# Learned estimates of DFT results for real and hypothetical materials (not first-principles results)

ML-RPBE run on LaTa6S8 (space group R-3), (11-20) surface finished: RPBE adsorption energy of C = 2.48 eV
ML-r²SCAN run on rhombohedral ordered Ti0.75Zr0.25 (space group R-3c, No. 167), (01-12) slab finished: r2SCAN E_ad(OH) = -2.70 eV
ML-r²SCAN run on orthorhombic TaW5Mo2 (space group Pbam, No. 55), (021) slab finished: r2SCAN E_ad(CO) = -2.35 eV
an ML model of the study of adsorption in HSE06 (starting from r2SCAN's structures) run on SrCaZn4 (space group Imm2), (031) surface finished: energy of sulfur adsorption with the Heyd–Scuseria–Ernzerhof (HSE06) functional = -2.34 eV